Cl on O's site in CaAgVO4 (P21/m) (in the growth that favours it most) was studied in ML-r2SCAN with HSE06 band edges (remark: further charges may be stable), where its formation energy with Fermi level in mid gap equals 1.77 eV.
Within ML-r2SCAN, Sc4Pt (100) (Fmmm) is found to have a work function of 3.25 eV.
In on N's site in MgGa2GeN4 (I-42m) was studied in ML-DD-RSH-CAM (remark: further charges may be stable), where its transition level above valence band (0/-1) equals 3.55 eV.
NaLiBeF4 (Pnma) was studied in ML-r2SCAN, where its formation energy equals -3.32 eV per atom.
SrSn(010) [Cmcm] on a C(100) [Fd-3m] substrate was studied in ML-r2SCAN+rVV10 with HSE06 band edges (remark: this method failed a lab check), where its electron barrier equals 4.05 eV.
Within ML-r2SCAN+U, with HSE06's ε∞, Rb4Be2Si2PbO9 (P21) is found to have a static dielectric constant of 9.0.
Within ML-r2SCAN, Na4Ca4SnPt7O22 (C2) is found to have a formation energy of -1.58 eV per atom.
the interface of KTaO3 with LaLuO3, (001) orientation, at the in-plane lattice constant of NdScO3 was studied in an ML model of a dielectric-dependent hybrid+SOC (remark: this method failed a lab check), where its hole barrier from the first layer into the second equals -0.43 eV.
The (101) surface of OsIr2 (Immm) was studied in ML-r2SCAN+rVV10, where its work function equals 5.51 eV.
Within ML-r2SCAN+rVV10, TlBiS2(0001) [R-3m] deposited on Si(111) [Fd-3m], lattice match 2 (remark: this method failed a lab check) is found to have a work of separation of 0.85 J/m².
Within ML-r2SCAN, the AuGa/a-ZrO2 interface (remark: a learned potential made the glass) is found to have a unrelaxed work of separation of 1.00 J/m².
Within ML-r2SCAN, Y6Fe3Ni (P-6m2) is found to have a formation energy of 0.04 eV per atom.